ML-r²SCAN and r²SCAN+rVV10 predicts that monoclinic K2GeSe4 (P21/c, #14) has a high-frequency dielectric constant ε∞ of 4.7.

ML-r2SCAN meta-GGA predicts that monoclinic CoLiZn2F8 (C2/m, #12) has a high-frequency dielectric constant ε∞ of 2.8.

ML-r²SCAN+U+rVV10 and HSE06 gives monoclinic FeTeO4 (P21/c, #14) a high-frequency dielectric constant ε∞ of 4.5.

ML-r²SCAN and r²SCAN+rVV10 predicts that monoclinic Ba3PtZrS6 (Cc, #9) has a high-frequency dielectric constant ε∞ of 6.3.

ML-HSE06 hybrid DFT predicts that CaLa28TeN14O25 (C2/m) has a high-frequency dielectric constant ε∞ of 4.9.

ML-r2SCAN meta-GGA gives triclinic Ca2CdO2(SO4) (P-1, #2) a high-frequency dielectric constant ε∞ of 3.0.

ML-HSE06 hybrid DFT gives Nb2O5 (P21/c) a high-frequency dielectric constant ε∞ of 4.9.

ML-r2SCAN meta-GGA gives orthorhombic Be7Sb8O22(O2) (Cmc21, #36) a high-frequency dielectric constant ε∞ (r2SCAN) of 4.1.

ML-r²SCAN and r²SCAN+rVV10 predicts that tetragonal CuAlS2 (P-42m, #111) has a high-frequency dielectric constant ε∞ of 5.9.

ML-r2SCAN meta-GGA gives Na2HgSiTe2Se2 (C2) a high-frequency dielectric constant ε∞ of 6.4.

ML-r2SCAN meta-GGA predicts that Al16BiAs15 (I-43m) has a high-frequency dielectric constant ε∞ (r2SCAN) of 9.

ML-r2SCAN meta-GGA predicts that monoclinic Sr3Er2Ru12O36 (Pm, #6) has a high-frequency dielectric constant ε∞ of 10.